Compound	Functional	Remark	n-type Schottky barrier height [eV]
ErH2/diamond (111) Schottky contact	ML-r2SCAN with HSE06 band edges	this method failed a lab check; 4f levels left out	4.31
NbPt2/InGaAs2 (110) Schottky contact	ML-r2SCAN with HSE06 band edges	this method failed a lab check	-0.07
Ti2In5/GaN (000-1) Schottky contact	ML-r2SCAN with HSE06 band edges	this method failed a lab check	0.89
Ti3AlC2 on Si(001), with segregated S	ML-r2SCAN with HSE06 band edges	this method failed a lab check	0.34
WRh3/Ge (110) Schottky contact	ML-r2SCAN with HSE06 band edges	this method failed a lab check	0.60
Pt2Sn3/diamond (111) Schottky contact	ML-r2SCAN with HSE06 band edges	this method failed a lab check	4.17
HfZn2 on AlSb(001)	ML-r2SCAN with HSE06 band edges	this method failed a lab check	0.95
CaSi2/c-BN (001) Schottky contact	ML-r2SCAN with HSE06 band edges	this method failed a lab check	3.19